Surrogate-model predictions

According to ML-estimated r2SCAN+rVV10, a LaSn3(110)/Ca2SnO4(101) junction (remark: this method failed a lab check: work of separation) has a work of separation of 1.31 J/m².
At the ML-estimated r2SCAN+rVV10 level, a rhombohedral Al2O3(01-12)/InNbO4(010) junction shows a work of separation of 2.28 J/m².
According to ML-estimated r2SCAN+rVV10, a NiGe(001)/Tc(0001) junction has a work of separation of 3.34 J/m².
According to ML-estimated r2SCAN+rVV10, a Co2FeAl(100)/ScRh3(100) junction has a work of separation of 5.62 J/m².